# A fitted model's guesses for possibly hypothetical materials

* VYCa2O6 (space group C2/m, monoclinic): ML-r²SCAN CBM effective mass 1.4 mₑ
* Fr2AgCl7 (space group I4/mmm): ML-r²SCAN+rVV10 CBM effective mass 0.5 mₑ
* UGd2N4 (space group Pbam, orthorhombic): ML-r²SCAN CBM effective mass 2.6 mₑ
* Mg3Hg4Te3 (space group P-43n): ML-r²SCAN+rVV10 CBM effective mass 0.21 mₑ
* HfAs2S7 (space group Fddd, orthorhombic): ML-r²SCAN+rVV10 CBM effective mass 1.1 mₑ
* NpZr3K2Cs6Se12 (space group C2/m, monoclinic): ML-HSE06 with spin-orbit coupling where it matters, over all directions CBM effective mass 6 mₑ
* MgCu2GeTe3Se (space group Cm, monoclinic): ML-r²SCAN+rVV10 CBM effective mass 0.25 mₑ
* C8H11Cl2O2PPd (space group P-1, triclinic): ML-r²SCAN+rVV10 CBM effective mass 8 mₑ
* tribarium tungstate (space group Cc, monoclinic): ML-r²SCAN CBM effective mass 1.3 mₑ
* NpAgH2I8 (space group P-1, triclinic): ML-r²SCAN+rVV10 CBM effective mass 5 mₑ
* Co2YTbH12 (space group R3m, rhombohedral): ML-r²SCAN CBM effective mass 1.0 mₑ
* NiSi3P4 (space group I-42m, tetragonal): ML-HSE06 with spin-orbit coupling where it matters, over all directions CBM effective mass 0.4 mₑ
* Pb3La6O14 (space group P3, trigonal): ML-r²SCAN CBM effective mass 1.6 mₑ
* RbC6O2Br4 (space group P212121): ML-r²SCAN CBM effective mass 6 mₑ
* GeSb4N6H18S7 (space group P-1, triclinic): ML-r²SCAN+rVV10 CBM effective mass 0.8 mₑ
* C14H17N3S (space group P-1, triclinic): ML-r²SCAN+rVV10 CBM effective mass 6 mₑ
* ThCaK2Se4 (space group P2/m, monoclinic): ML-r²SCAN+rVV10 CBM effective mass 0.8 mₑ
* U3CaBa4O12 (space group C2/m, monoclinic): ML-r²SCAN+U CBM effective mass 6 mₑ
* V2Si4NiSnO14 (space group P21): ML-r²SCAN+U+rVV10 CBM effective mass 26 mₑ
* Tl3Y2PuS6 (space group C2/m): ML-r²SCAN+rVV10 CBM effective mass 13 mₑ
* KGa(PO4)F (space group Pna21): ML-r²SCAN CBM effective mass 0.5 mₑ
* NaFe(CN)3 (space group P21/c): ML-r²SCAN CBM effective mass 8 mₑ
* PbSr3Te4 (space group Pmmm, orthorhombic): ML-r²SCAN+rVV10 CBM effective mass 0.24 mₑ
* AlInGaSi2As3 (space group P3): ML-r²SCAN+rVV10 CBM effective mass 0.25 mₑ